# Values estimated by a neural network for materials that may not exist (not calculations)

compound & symmetry & system & functional & remark & result \\
\hline
VN(100)–single-layer ZrNCl interface & - & - & ML-r2SCAN+rVV10 & - & work of separation without relaxation 0.5 J m-2 \\
Rh(111) on PbO(001) (litharge structure) & - & - & ML-r2SCAN+rVV10 with HSE06 band edges & - & electron injection barrier 0.8 eV \\
HfZrAs & P-62m & - & ML-r2SCAN+rVV10 & - & E_f -1.0 eV atom⁻¹ \\
zircon-type europium arsenate(110) surface & - & - & ML-DFT (r2SCAN) & - & surface energy γ 0.8 J m-2 \\
amorphous Hf84Zr8Mg8 oxynitride with 40% N & - & - & ML-r2SCAN+rVV10 & a learned potential made the glass & Young's modulus E 161 GPa \\
Rh₃PtCu₂B₃ & Amm2, no. 38 & - & ML-DFT (r2SCAN) & - & modulus of rigidity 85 GPa \\
non-crystalline gallium-zinc-sulfur (39 at.% Ga, 15 at.% Zn and 46 at.% S) & - & - & ML-r2SCAN+rVV10 & a learned potential made the glass & energy of formation -0.7 eV atom⁻¹ \\
alpha-zinc chloride & - & for T = 300 K & ML-r2SCAN+rVV10 & - & isotope-pure lattice thermal conductivity (LTC) 1.5 W/(m·K) \\
CaPdSb₂ & Cmcm, no. 63 & - & ML-r2SCAN+rVV10 & - & estimated energy gap 0.0 eV \\
Bi₄NbO₈Br & Pbcn, no. 60 & - & ML-DFT (r2SCAN) & - & ion-clamped dielectric constant 5.8 \\
IrGe₃ & P4₂/mnm, no. 136 & pair of Ge_Ir and Ir_Ge antisite defects, charge: 0 & ML-DFT (r2SCAN) & - & close anti-site pair energy 2.4 eV \\
non-crystalline indium-tellurium-sulfur (20 at.% In, 6 at.% Te and 74 at.% S) & - & - & ML-DFT (r2SCAN) & a learned potential made the glass & total dielectric constant (electronic + ionic) 13 \\
Ba2Cd2S5 & P4/mmm & - & ML-DFT (r2SCAN) & - & ωp 2.7 eV \\
BaIn₂Se₂S₂ & Cccm, no. 66 & - & ML-r2SCAN and r2SCAN+rVV10 & - & εs 9 \\
BaLa2Ta2N6 & I4/mmm & (210) surface & ML-DFT (r2SCAN) & - & surface energy γ 1.2 J m-2 \\
magnesium titanate & R3c, no. 161 & V(Mg)× center, Mg-rich conditions & ML-DFT (r2SCAN) & - & energy of formation 9.3 eV \\
Mn₃Rh₂Ge₃ & I4/mmm, no. 139 & - & ML-DFT (r2SCAN) & - & bulk modulus B0 120 GPa \\
ordered K₀.₅Na₀.₅AlTe₂ & P4/mcc, no. 124 & - & ML-r2SCAN+rVV10 & - & modulus of rigidity 14 GPa \\
Li2Ca4HfGaAu4 & F-43m & - & ML-DFT (r2SCAN) & - & modulus of rigidity 20 GPa \\
Ge(110)–HfW₂ interface & - & - & ML-DFT (r2SCAN) & - & interfacial energy γ 0.5 J m-2 \\
AlN(0001)–Nb₂AlC interface & - & - & ML-r2SCAN with HSE06 band edges & this method failed a lab check & electron injection barrier 2.2 eV \\
HfO2 & Pca21 & W on Hf's site & ML-r2SCAN with HSE06 band edges & further charges may be stable & (0/-) CTL above the VBM 4.7 eV \\
Y₃OsO₇ & Cmcm, no. 63 & - & ML-r2SCAN+U, with HSE06's ε∞ & - & εs 31 \\
W(110) on LaOBr(001) (matlockite structure) & - & - & ML-r2SCAN+rVV10 & this method failed a lab check & interface separation energy 0.5 J m-2 \\
TiPt8 on c-BN(110) & - & - & ML-DFT (r2SCAN) & - & interfacial energy γ 3.5 J m-2 \\
SrCa₂Pd₂ & C2/c, no. 15 & - & ML-DFT (LDA) & - & modulus of rigidity 18 GPa \\
Ca5Mn4MoO15 & Cmmm & - & ML-hybrid DFT (HSE06) & - & estimated energy gap 0.0 eV \\
non-crystalline silicon-arsenic-selenium (25 at.% Si, 20 at.% As and 55 at.% Se) & - & - & ML-r2SCAN+rVV10 & a learned potential made the glass & Young's modulus E 15 GPa \\
CaLuScSn2Se & Pmmn & - & ML-DFT (LDA) & - & estimated energy gap 0.0 eV \\
Zn₃BeTe₄ & P4̄3m, no. 215 & - & ML-DD-r2SCANH with spin-orbit coupling & - & estimated energy gap 2.8 eV \\
InSCl(213̄0) surface & P3̄m1, no. 164 & - & ML-r2SCAN+rVV10 & - & valence band maximum below the vacuum level 7.1 eV \\
Ca3Mo2H8SeO16 & P-1 & - & ML-DFT (r2SCAN) & - & bulk modulus B0 50 GPa \\